## PbTiO₃–CaZr₀.₅Hf₀.₅O₃ heterointerface on KTaO₃(001)
an ML model of a dielectric-dependent hybrid + SOC results
remark: this method failed a lab check
hole barrier from the first layer into the second layer: 1.51 eV

## β-Al₁.₂₅Ga₀.₇₅O₃–β-Al₀.₇₅In₀.₂₅GaO₃ heterointerface on β-Ga₂O₃(2̄01)
an ML model of a dielectric-dependent hybrid + SOC results
remark: this method failed a lab check
hole barrier from the first layer into the second layer: -0.33 eV

## K₀.₅Na₀.₅TaO₃–CaHf₀.₇₅Ti₀.₂₅O₃ heterointerface on Ba₀.₅Ca₀.₅ZrO₃(001)
an ML model of a dielectric-dependent hybrid + SOC results
remark: this method failed a lab check
hole barrier from the first layer into the second layer: 0.32 eV

## KNbO₃–Ba₀.₅Sr₀.₅ZrO₃ heterointerface on Ba₀.₅Sr₀.₅ZrO₃(001)
an ML model of a dielectric-dependent hybrid + SOC results
remark: this method failed a lab check
hole barrier from the first layer into the second layer: 0.72 eV

## β-Al₁.₅Ga₀.₅O₃–β-Ga₂O₃ heterointerface on β-Al₀.₅In₀.₂₅Ga₁.₂₅O₃(001)
an ML model of a dielectric-dependent hybrid + SOC results
remark: this method failed a lab check
hole barrier from the first layer into the second layer: -0.26 eV

## β-Al1.5In0.5O3/β-Al0.5In0.5GaO3 on β-Al0.75In0.25GaO3(−201)
an ML model of a dielectric-dependent hybrid + SOC results
remark: this method failed a lab check
hole barrier from the first layer into the second layer: -0.47 eV

## β-AlIn₀.₂₅Ga₀.₇₅O₃–β-Al₁.₂₅In₀.₂₅Ga₀.₅O₃ heterointerface on β-Al₀.₇₅Ga₁.₂₅O₃(2̄01)
an ML model of a dielectric-dependent hybrid + SOC results
remark: this method failed a lab check
hole barrier from the first layer into the second layer: 0.08 eV

## β-Al1.25Ga0.75O3/β-Al1.5Ga0.5O3 on β-Ga2O3(001)
an ML model of a dielectric-dependent hybrid + SOC results
remark: this method failed a lab check
hole barrier from the first layer into the second layer: 0.09 eV

## β-Ga2O3/β-Al1.25Ga0.75O3 on β-Al0.5In0.25Ga1.25O3(001)
an ML model of a dielectric-dependent hybrid + SOC results
remark: this method failed a lab check
hole barrier from the first layer into the second layer: 0.19 eV

## β-Al₀.₅In₀.₅GaO₃–β-Al₁.₅In₀.₅O₃ heterointerface on β-Ga₂O₃(001)
an ML model of a dielectric-dependent hybrid + SOC results
remark: this method failed a lab check
hole barrier from the first layer into the second layer: 0.49 eV

## NaNbO₃–CaZr₀.₇₅Ti₀.₂₅O₃ heterointerface on LaAl₀.₇₅Sc₀.₂₅O₃(001)
an ML model of a dielectric-dependent hybrid + SOC results
remark: this method failed a lab check
hole barrier from the first layer into the second layer: 0.15 eV

## β-Al₁.₅Ga₀.₅O₃–β-Al₁.₂₅In₀.₂₅Ga₀.₅O₃ heterointerface on β-Al₁.₅In₀.₂₅Ga₀.₂₅O₃(010)
an ML model of a dielectric-dependent hybrid + SOC results
remark: this method failed a lab check
hole barrier from the first layer into the second layer: 0.00 eV

## La0.5Y0.5Al0.75In0.25O3/YScO3 on SrTiO3(001)
an ML model of a dielectric-dependent hybrid + SOC results
remark: this method failed a lab check
hole barrier from the first layer into the second layer: -0.25 eV

## KSbO₃–SrZrO₃ heterointerface on PrScO₃(001)
an ML model of a dielectric-dependent hybrid + SOC results
remark: this method failed a lab check
hole barrier from the first layer into the second layer: 0.10 eV

## PbTiO₃–Ba₀.₅Sr₀.₅TiO₃ heterointerface on SrSnO₃(001)
an ML model of a dielectric-dependent hybrid + SOC results
remark: this method failed a lab check
hole barrier from the first layer into the second layer: 0.78 eV

## SrZr₀.₅Ti₀.₅O₃–LaScO₃ heterointerface on BaHf₀.₅Ti₀.₅O₃(001)
an ML model of a dielectric-dependent hybrid + SOC results
remark: this method failed a lab check
hole barrier from the first layer into the second layer: -0.09 eV